Estimated by a model fitted to DFT

Q: What does ML-predicted HSE06 give for an aluminum vacancy complexed with interstitial oxygen (V_Al–O_i) in alpha-Al2O3?
A: The Eb (V_Al^3- + O_i^0 -> (V_Al-O_i)^3-, positive means attraction) is 0.81 eV.

Task: estimate the estimated HSE06 result for fluorine at an interstitial site complexed with lithium at an interstitial site (F_i–Li_i) in monoclinic HfO2.
Answer: Eb (EF at midgap, positive means attraction) 0.67 eV

Q: What does ML-predicted HSE06 give for hydrogen at an interstitial site complexed with oxygen at an interstitial site (H_i–O_i) in wurtzite GaN (P63mc)?
A: The Eb (neutral defects, positive means attraction) is 1.61 eV.

Q: What does ML-HSE06 give for phosphorus substituting for oxygen complexed with copper at an interstitial site (P_O–Cu_i) in cubic In2O3?
A: The Eb (P_O^0 + Cu_i^+ -> (P_O-Cu_i)^+, positive means attraction) is 0.85 eV.

Q: What does estimated HSE06 give for a germanium vacancy complexed with nickel at an interstitial site (V_Ge–Ni_i) in zinc blende SiGe (alloy with ordered site occupancy)?
A: The Eb (EF at the CBM, positive means attraction) is 1.79 eV.

Q: What does ML-HSE06 give for beryllium substituting for silicon complexed with indium substituting for silicon (BeSi–InSi) in zinc blende SiC?
A: The Eb (Be_Si^0 + In_Si^- -> (Be_Si-In_Si)^-, positive means attraction) is 0.41 eV.

Q: What does estimated HSE06 give for a substitutional aluminum impurity complexed with nitrogen at an interstitial site (Al_Si–N_i) in diamond cubic Si (Fd-3m)?
A: The Eb (neutral defects, positive means attraction) is 1.64 eV.

Task: estimate the ML-HSE06 result for arsenic substituting for nitrogen complexed with calcium substituting for aluminum (AsN–CaAl) in wurtzite AlN (P63mc).
Answer: Eb (As_N^+ + Ca_Al^- -> (As_N-Ca_Al)^0, positive means attraction) 0.82 eV

Q: What does ML-predicted HSE06 give for boron substituting for gallium complexed with nitrogen at an interstitial site (B_Ga–N_i) in monoclinic Ga2O3?
A: The Eb (B_Ga^+ + N_i^2+ + h⁺ -> (B_Ga-N_i)^4+, positive means attraction) is 1.43 eV.

Task: estimate the surrogate HSE06 result for cobalt at an interstitial site complexed with hydrogen at an interstitial site (Co_i–H_i) in cubic Sc2O3 (Ia-3).
Answer: Eb (neutral defects, positive means attraction) 3.22 eV

Q: What does ML-predicted HSE06 give for lanthanum substituting for gallium complexed with magnesium substituting for gallium (LaGa–MgGa) in zinc blende GaAs (F-43m)?
A: The Eb (La_Ga^0 + Mg_Ga^- -> (La_Ga-Mg_Ga)^-, positive means attraction) is 0.02 eV.

Task: estimate the ML-HSE06 result for Ga on Zr's site next to interstitial Li in HfZrO4 (Pc) (an ordered alloy).
Answer: Eb (neutral defects, positive means attraction) 5.11 eV

Q: What does ML-estimated HSE06 give for As on Ge's site next to Nb on Ge's site in diamond-cubic Ge (Fd-3m)?
A: The Eb (As_Ge^+ + Nb_Ge^+ -> (As_Ge-Nb_Ge)^2+, positive means attraction) is -0.09 eV.

Q: What does ML-HSE06 give for a substitutional chlorine impurity complexed with nickel at an interstitial site (Cl_C–Ni_i) in C (Fd-3m)?
A: The Eb (Cl_C^+ + Ni_i^0 -> (Cl_C-Ni_i)^+, positive means attraction) is 2.4 eV.

Q: What does ML-predicted HSE06 give for P on Zr's site next to Sn on Zr's site in monoclinic ZrO2 (P21/c)?
A: The Eb (P_Zr^- + Sn_Zr^2- -> (P_Zr-Sn_Zr)^3-, positive means attraction) is 0.22 eV.

Task: estimate the estimated HSE06 result for hafnium substituting for molybdenum complexed with hydrogen at an interstitial site (Hf_Mo–H_i) in 2H-MoS2 (P63/mmc).
Answer: Eb (neutral defects, positive means attraction) 1.56 eV